Estimates, from a fitted model

For each compound: ML-estimated Young's modulus E [gigapascals]; ML-estimated bulk modulus B [GPa]
VCeSi₃ is 191, 115
La₆SiO₁₁ is 135, 129
Ca₃FeB₃As₃ is 108, 70
Ti₀.₆₅Ta₀.₁₁V₀.₂₂₈Nb₀.₀₁₂C is 469, 257
Pt₂AlMn is 163, 192
Mo₀.₇₈La₀.₂₂ is 148, 154
FeH₂C₄O₄ is 29.2, 22.2
Bi₂Mn₃ is 51, 39.8
AgSbBr₄ is 17.8, 16.6
Sb0.1P0.9 is 57, 32.2
Cr₀.₅Fe₀.₅Si₂ is 318, 168
Ta₀.₉₈Ba₀.₀₂C₀.₉₈ is 499, 333
AlHf₄C₃ is 315, 184
Sc2Cd2Si2P is 137, 88
Na₅GeRuO₆ is 81, 63
ZrFeTaNbHfC₅ is 389, 266
Sc₀.₃₇Yb₁.₆₃Si₂O₇ is 192, 154
Ti₂.₉₂Al₁.₁C₁.₈O₀.₀₈ is 293, 162
HfCu0.1S1.9O0.1 is 85, 73
Zr₀.₈₂S₀.₁₈As₀.₉₈ is 148, 115
TaHoC₂ (Fm-3m, #225) is 360, 220
Fe₂ScCl₂₀ is 13.7, 10.3
Hf₀.₂Ti₀.₈ is 116, 102
Cr₃Sb₆MoAs₂ is 143, 101